Approximate values: calculated results with some random noise added.

The approximate r²SCAN+rVV10 with HSE06 band edges result for the VBM of the bottom layer relative to the top layer of 1L-PtS$_{2}$/1L-Mo$_{x}$W$_{1-x}$Se$_{2}$ (x = 0.25) (remark: this method failed a lab check: barrier for holes) is about 1.91 eV.
Within the approximate r²SCAN+rVV10 with HSE06 band edges approximation, the VBM of the bottom layer relative to the top layer for 1L-Mo$_{x}$W$_{1-x}$Te$_{2}$ (x = 0.5)/1L-WSTe (remark: this method failed a lab check: barrier for holes) takes the value about 0.42 eV.
For 1L-PtTeSe/1L-HfS$_{2}$ (remark: this method failed a lab check: barrier for holes), the approximate r²SCAN+rVV10 with HSE06 band edges VBM of the bottom layer relative to the top layer is -1.15 eV.
The approximate r²SCAN+rVV10 with HSE06 band edges value of the VBM of the bottom layer relative to the top layer for 1L-ZrSe$_{2}$/1L-WS$_{2}$ (remark: this method failed a lab check: barrier for holes) is 0.5 eV.
We report the approximate r²SCAN+rVV10 with HSE06 band edges VBM of the bottom layer relative to the top layer for 1L-PbI$_{2}$/1L-BiClTe (remark: this method failed a lab check: barrier for holes) as 0.25 eV.
Estimated VBM of the bottom layer relative to the top layer for 1L-ZrSe$_{2}$/1L-MoSe$_{2}$ (remark: this method failed a lab check: barrier for holes) (approximate r²SCAN+rVV10 with HSE06 band edges): about 1.0 eV.
For 1L-BiBrTe/1L-BiOBr (remark: this method failed a lab check: barrier for holes), we find the approximate r²SCAN+rVV10 with HSE06 band edges VBM of the bottom layer relative to the top layer to be -2.18 eV.
Estimated VBM of the bottom layer relative to the top layer for 1L-CdI$_{2}$/1L-MoS$_{2}$ (remark: this method failed a lab check: barrier for holes) (approximate r²SCAN+rVV10 with HSE06 band edges): about 0.10 eV.
Next is Mo0.75W0.25Se2 on MoTe2 (remark: this method failed a lab check: barrier for holes), where approximate r²SCAN+rVV10 with HSE06 band edges puts the VBM of the bottom layer relative to the top layer at about 0.25 eV.
Based on approximate r²SCAN+rVV10 with HSE06 band edges, the VBM of the bottom layer relative to the top layer for 1L-HfNI/1L-PtSe$_{2}$ (remark: this method failed a lab check: barrier for holes) is estimated at -0.68 eV.
Density functional theory with approximate r²SCAN+rVV10 with HSE06 band edges puts the VBM of the bottom layer relative to the top layer for 1L-MoS$_{2}$/1L-BiI$_{3}$ (remark: this method failed a lab check: barrier for holes) at -0.36 eV.
